formula, symmetry, case, functional, remark, result
Mg6Fe2Ge2Bi2C, #6, -, ML-DFT-r2SCAN, -, site magnetic moment (max.) 2.6 μ_B
Ba2NbCuTe3P2, #156, -, ML-r²SCAN+rVV10, -, maximum phonon gap 79 cm-1
strontium zinc tin oxide (Sr2ZnSnO5), #38, C_O defect, ML-DFT-HSE06, further charges may be stable, acceptor level (0/-) below E_c 0.9 eV
I222 Ag2BaSnSe4(001) on top of Pnma PbFeO3(010), -, -, ML-r²SCAN+rVV10 with HSE06 band edges, -, CBO (Ag2BaSnSe4 − PbFeO3) 0.8 eV
Nb-Pt-In compound Nb12PtIn3, #123, -, ML-DFT-r2SCAN, -, stiffness matrix element C12 129 GPa
Al35O3N33, P3m1, -, ML-DFT-r2SCAN, -, cohesive energy of the solid 5.8 eV/atom
potassium lithium yttrium chloride (K2LiYCl6), #225, -, ML-r²SCAN+rVV10 shifted to the HSE06 gap, -, theoretical maximum power conversion efficiency of a 0.5 μm thick solar cell from direct absorption 0 %
Ca-Al-Sn compound CaAlSn2, #139, -, ML-DFT-r2SCAN, -, reflectance at the dip 49 %